Machine-learning estimates, not calculations

Q: What does surrogate r2SCAN+rVV10 give for tetragonal CuAl2(211)/trigonal Ag2F(01-11)?
A: The ideal work of separation (W_sep) is 2.17 J m-2.